A fitted model's guesses for possibly hypothetical materials (not calculations).

Task: estimate the ML-r2SCAN meta-GGA result for cubic CaCr4P12 in Im-3, cubic.
Answer: reflectance at a wavelength of 633 nm 41.3 %

Task: estimate the ML-r²SCAN+rVV10 result for orthorhombic Cu2HgSe2SiTe2 in Fmm2, orthorhombic.
Answer: F_vib including zero-point energy at 50 K 25.3 meV per atom

Task: estimate the ML-r²SCAN+U result for rhombohedral F6MnPt in R-3, rhombohedral (at 300 K).
Answer: lattice thermal conductivity of a polycrystal with 100 nm grains 4.6 W/(m·K)

Task: estimate the ML-r²SCAN+rVV10 shifted to the HSE06 gap result for trigonal BaMg2P2 in P-3m1, trigonal.
Answer: refractive index nc at 589 nm 3.12

Task: estimate the ML-r2SCAN meta-GGA result for tetragonal As2LaSc2 in P4/mbm, tetragonal.
Answer: spectral width of the indefinite-permittivity range 0.000 eV

Q: What does ML-r²SCAN+rVV10 give for BaAg2(112)/TiAl3(101)?
A: The smallest cross-interface atomic separation is 2.59 Å.

Task: estimate the ML-r2SCAN meta-GGA result for triclinic Ag3Ca4Mg9Sr8 in P-1, triclinic.
Answer: max. plasma freq. 3.01 eV

Q: What does ML-r²SCAN+U shifted to the HSE06 gap give for cubic AgF6FeTl2 in Fm-3m, cubic?
A: The νd is 20.9.